Estimates for ideal, clean interfaces

rhodium(111)/rutile-structured germanium dioxide (101) interface
functional: ML-estimated r²SCAN+rVV10
remark: this method failed a lab check: a work of adhesion's change between two substrates
interfacial work of separation: 1.7 J m⁻²

Sr3SnO(100) grown on iridium monosilicide (011)
functional: ML-estimated r²SCAN+rVV10
interfacial work of separation: 2.3 J m⁻²

ruthenium aluminide (110)/lanthanum scandate (100) interface
functional: ML-estimated r²SCAN+rVV10
remark: this method failed a lab check: a work of adhesion's change between two substrates
interfacial work of separation: 1.6 J m⁻²

molybdenum phosphide (0001) grown on zinc metagermanate (0001)
functional: ML-estimated r²SCAN+rVV10
remark: this method failed a lab check: work of separation
interfacial work of separation: 1.7 J m⁻²

P42/nmc ZrO2(001) on Pm-3m KZnF3(100)
functional: ML-estimated r²SCAN+rVV10
interfacial work of separation: 1.3 J m⁻²

Pm-3m PrHg(110) on Fd-3m LaRh2(110)
functional: ML-estimated r²SCAN+rVV10
interfacial work of separation: 2.9 J m⁻²

Pnnm Pd2B(010) on Fm-3m Co(111)
functional: ML-estimated r²SCAN+rVV10
interfacial work of separation: 3.2 J m⁻²

I4/mcm CoSn2(100) on R-3m KPrO2(0001)
functional: ML-estimated r²SCAN+rVV10
remark: this method failed a lab check: work of separation
interfacial work of separation: 0.6 J m⁻²

rubidium iodate (11-20) grown on Bi2Al4O9(010)
functional: ML-estimated r²SCAN+rVV10
interfacial work of separation: 0.2 J m⁻²

Co2AlSi2(11-20) grown on NdZn(100)
functional: ML-estimated r²SCAN+rVV10
interfacial work of separation: 2.8 J m⁻²

BaAg2(011) grown on Ga4GeO8(001)
functional: ML-estimated r²SCAN+rVV10
remark: this method failed a lab check: work of separation
interfacial work of separation: 1.3 J m⁻²

Mo3Al2C(110) grown on ZrGeTe4(010)
functional: ML-estimated r²SCAN+rVV10
remark: this method failed a lab check: work of separation
interfacial work of separation: 1.2 J m⁻²

dimolybdenum nitride (100) grown on osmium diantimonide (010)
functional: ML-estimated r²SCAN+rVV10
remark: this method failed a lab check: work of separation
interfacial work of separation: 2.1 J m⁻²

Zr5Te6(10-10) grown on niobium(110)
functional: ML-estimated r²SCAN+rVV10
interfacial work of separation: 2.6 J m⁻²

Pnma Ni2Si(100) on P4/mcc NbTe4(110)
functional: ML-estimated r²SCAN+rVV10
interfacial work of separation: 1.7 J m⁻²

BaHfN2(001) grown on cobalt(II,III) oxide (100)
functional: ML-estimated r²SCAN+rVV10
interfacial work of separation: 2.7 J m⁻²